1. SrCa4V (Immm): ML-r2SCAN meta-GGA plasma frequency 1.92 eV
2. Tm2MgSe4 spinel, temp. 300 K: ML-r2SCAN meta-GGA isotopically pure lattice thermal conductivity 5.6 W/(m K)